# Estimates from a network trained on simulations for possibly hypothetical materials (not calculations)

ML-r2SCAN predicts that Au4 Ir1 Ru1 [I4/mcm, #140] has a mean imaginary part of the interband dielectric function from 800 to 2500 nm of 65.8.

ML-r2SCAN predicts that Mg2 Sr7 [P3̄1m, #162] has a mean imaginary part of the interband dielectric function from 800 to 2500 nm of 26.3.

ML-r2SCAN+rVV10 predicts that Al1 Bi2 Sr1 [P6/mmm, #191] has a mean imaginary part of the interband dielectric function from 800 to 2500 nm of 9.1.

ML-r2SCAN gives Cu18 La1 Ni6 Sr3 Zn8 [P312, #149] a mean imaginary part of the interband dielectric function from 800 to 2500 nm of 43.9.

ML-r2SCAN predicts that Hf1 Sc2 Ti6 [C2/m, #12] has a mean imaginary part of the interband dielectric function from 800 to 2500 nm of 40.7.

ML-r2SCAN gives Mg1 Pt1 Ru1 Zr1 [P3̄m1, #164] a mean imaginary part of the interband dielectric function from 800 to 2500 nm of 44.2.

ML-r2SCAN gives Mo7 Si4 Ta7 W45 Y2 [R3m, #160] a mean imaginary part of the interband dielectric function from 800 to 2500 nm of 45.2.

ML-r2SCAN predicts that MgCu4Al3 [P4/mmm] has a mean imaginary part of the interband dielectric function from 800 to 2500 nm of 25.6.

ML-r2SCAN gives In1 Ir4 Se8 [F4̄3m, #216] a mean imaginary part of the interband dielectric function from 800 to 2500 nm of 6.4.

ML-r2SCAN predicts that Ge1 Mg6 Pt2 Te1 [C2/m, #12] has a mean imaginary part of the interband dielectric function from 800 to 2500 nm of 23.7.

ML-r2SCAN predicts that C2 Ge1 Hf4 Si1 [P6̄m2, #187] has a mean imaginary part of the interband dielectric function from 800 to 2500 nm of 23.7.

ML-r2SCAN predicts that Al2 Au4 Ir1 Sr3 [P4/mmm, #123] has a mean imaginary part of the interband dielectric function from 800 to 2500 nm of 27.9.

ML-r2SCAN gives YbRhH3 [Pm-3m] a mean imaginary part of the interband dielectric function from 800 to 2500 nm of 16.1.

ML-r2SCAN predicts that B1 Ga7 Hf5 N10 Nb14 [R3m, #160] has a mean imaginary part of the interband dielectric function from 800 to 2500 nm of 37.8.

ML-r2SCAN predicts that Ca2 Ir2 Sn3 [C2/m, #12] has a mean imaginary part of the interband dielectric function from 800 to 2500 nm of 23.9.

ML-r2SCAN predicts that Bi1 Pd8 Te2 [C2/m, #12] has a mean imaginary part of the interband dielectric function from 800 to 2500 nm of 40.1.